# A fitted model's guesses for known or invented materials (not calculations)

manganese (Mn) (space group P63/mmc), dilute Ba dopant by ML-r2SCAN → heat of solution from its element 3.94 eV
Rh2IrAg8Ca (space group P4/mmm) by ML-r2SCAN → resistivity at 300 K 12.3 μΩ cm
Nb (space group C2/m), dilute Cu solute by ML-r2SCAN+rVV10 → heat of solution from its element 0.52 eV
Cd2Br2F7 (space group P-1) by ML-r2SCAN+rVV10 → predicted band gap 0.12 eV
titanium-silicon-tellurium glass (60 at.% Ti, 16 at.% Si and 24 at.% Te) by ML-r2SCAN+rVV10 (remark: a learned potential made the glass) → Young's modulus 94 GPa
CrAlNa4GeSe6 (space group P-1) by ML-r2SCAN → electronic permittivity by r2SCAN 6.06
MoTl5PaO3F10 (space group P-1) by ML-r2SCAN → hole mass 3.3 m_e
indium tantalate (InTaO4) (space group Pnc2) by ML-r2SCAN (remark: without LO-TO splitting) → top optical phonon 833 cm⁻¹
Ga2TeSeS (space group Cc), (22-3) surface, from the bulk band edges by ML-r2SCAN → ionization potential 5.90 eV
ZnSe0.9375Te0.0625/Al0.4375Ga0.5625As on GaAs(001) by ML-HSE06 + SOC (remark: this method failed a lab check) → hole barrier from the first layer into the second -0.55 eV
Ru4ThSb2As10 (space group C2/m), As-site vacancy by ML-DD-RSH-CAM (remark: further charges may be stable) → transition level above valence band (0/-1) 0.24 eV
Ga4Sb2O9(0001) slab (space group P321) by ML-r2SCAN+U → ionization potential 5.78 eV
P63/mmc Ta4AlC3(0001) on Pm-3m K3OI(100) by ML-r2SCAN+rVV10 (remark: this method failed a lab check) → work of separation 1.73 J/m²
GaScLi3Br2F6 (space group C2/m) by ML-r2SCAN+rVV10 → energy of formation -2.92 eV per atom
Hf3CeO8 (space group P1), vanadium substituting for Hf by an ML model of the study of a defect (r2SCAN, against HSE06's band edges) (remark: further charges may be stable) → defect's formation energy in mid-gap, under the growth that favours it 1.11 eV
K2PdF5 (space group Cmcm) by ML-r2SCAN+rVV10 → hole mass 1.13 m_e